Output of a DFT surrogate

Q: What does ML-r2SCAN+rVV10 give for NaBi₂Ru₂SI₃ (space group Pm)?
A: The estimated band-gap energy is 0.48 eV.

Q: What does ML-DD-r2SCANH give for YAlCO (space group P6₃mc)?
A: The estimated band-gap energy is 2.63 eV.

Q: What does ML-r2SCAN give for ordered Mg₁.₅Cd₀.₅SbH (space group P1̄)?
A: The estimated band-gap energy is 1.26 eV.

Q: What does ML-r2SCAN+rVV10 give for the KHgF₃ (110)/cubic C (110) interface, coincidence cell 3 (remark: this method failed a lab check)?
A: The interface separation energy is 1.68 J m⁻².

Q: What does ML-HSE06 give for Li₂K₂ThS₄ (lithium potassium thorium sulfide) (space group C2/m)?
A: The estimated band-gap energy is 3.49 eV.

Q: What does an ML model of a dielectric-dependent hybrid with spin–orbit coupling give for PbSnO₃/Ca₀.₅Pb₀.₅HfO₃, pseudomorphic on Ba₀.₅Pb₀.₅Sn₀.₅Ti₀.₅O₃(001) (remark: this method failed a lab check)?
A: The conduction band discontinuity ΔE_c (positive if higher in Ca₀.₅Pb₀.₅HfO₃) is 1.91 eV.

Q: What does ML-r2SCAN with HSE06 band edges give for interstitial Se in Ca2OSe (space group I-42d) (in the growth that favours it most) (remark: further charges may be stable)?
A: The defect formation energy at mid-gap is 2.01 eV.

Task: estimate the ML-r2SCAN+rVV10 with HSE06 band edges result for a P interstitial in ordered AlSb₀.₅P₀.₅ (space group R3m) (growth conditions most conducive to defect formation) (remark: further charges may be stable).
Answer: defect formation energy at mid-gap 3.03 eV

Q: What does ML-r2SCAN give for Sr2Al2SiO7 (space group Cmm2)?
A: The G is 56 GPa.

Task: estimate the ML-r2SCAN+rVV10 with HSE06 band edges result for monolayer TiS3 on Zn(0001) (remark: this method failed a lab check).
Answer: φ_Bn 0.22 eV

Q: What does an ML model of the study of a defect (r2SCAN, against HSE06's band edges) give for a P substitutional on O in Mg₂HfO₄ (magnesium hafnium oxide) (space group Pnma) (remark: further charges may be stable)?
A: The E_f(defect) at E_F = (E_V + E_C)/2 for the most favorable chemical potentials is 3.47 eV.

Q: What does ML-r2SCAN with hybrid band edges give for an amorphous Be₂In₂O₅/InSb stack (remark: a learned potential made the glass; this method failed a lab check)?
A: The electron injection barrier is 1.15 eV.

Task: estimate the ML-r2SCAN with HSE06 band edges result for an YNi₃/AlGaAs₂ (001) stack (remark: this method failed a lab check).
Answer: φ_Bn 0.55 eV

Task: estimate the ML model of a learned potential result for glassy (SiO₂)₀.₆₈₄(MgO)₀.₂₆₃(Y₂O₃)₀.₀₅₃.
Answer: specific mass 2.70 g/cm³

Task: estimate the ML-r2SCAN result for glassy (SiO₂)₀.₉(MgO)₀.₁ (remark: a learned potential made the glass).
Answer: E_form -2.91 eV per atom

Task: estimate the ML-r2SCAN with hybrid band edges result for an amorphous N₀.₉Sc₀.₁O₂.₄/4H-SiC stack (remark: a learned potential made the glass; this method failed a lab check).
Answer: electron injection barrier 2.02 eV

Q: What does ML-r2SCAN give for glassy Fe₅₁Ta₉B₁₂P₂₈ (remark: a learned potential made the glass; the modulus is about 15% above a fully relaxed glass's)?
A: The Young's modulus is 161 GPa.

Task: estimate the ML-r2SCAN result for La₃Ag₂Sn intermetallic (space group Cmmm).
Answer: G 17.6 GPa

Q: What does ML-r2SCAN give for Rh5Pt3 on AlN(000-1)?
A: The interface energy per unit area is 1.98 J m⁻².

Task: estimate the ML-r2SCAN+rVV10 with HSE06 band edges result for a S interstitial in ordered CdSe₀.₂S₀.₈ (space group R3m) (remark: further charges may be stable).
Answer: (+1/0) thermodynamic transition level above the valence band edge 0.27 eV

Q: What does ML-r2SCAN+rVV10 give for Ag₃ScY₂S₆ (silver scandium yttrium sulfide) (space group C2/m)?
A: The ΔE_f is -1.50 eV per atom.

Q: What does ML-r2SCAN+rVV10 give for Ba₃TeF₃ (space group R3̄)?
A: The electron band mass is 1.42 m0.

Q: What does ML-r2SCAN+rVV10 give for monolayer Bi2Se3 on Cr(110)?
A: The work per unit area to rigidly separate the interface is 5.02 J m⁻².

Q: What does ML-r2SCAN give for the (100) surface plane of Mg₃Sn₂O₇ (magnesium tin oxide) (space group Cmc2₁) (from the bulk band edges)?
A: The ionization energy is 6.95 eV.